Surrogate-model predictions

Calculations on the Os(10-10)/CrSb(10-10) interface with ML-r2SCAN+rVV10 yield an ideal work of separation of 3.7 J m-2.
Calculations on the BaAg2(011)/YPd3(111) interface with ML-r2SCAN+rVV10 yield an ideal work of separation of 1.8 J m-2.
Calculations on the TbZn(100)/Hf2Te(001) interface with ML-r2SCAN+rVV10 yield an ideal work of separation of 2 J m-2.
Calculations on the 4H SiC(10-10)/RbTmO2(0001) interface with ML-r2SCAN+rVV10 yield an ideal work of separation of 0.5 J m-2.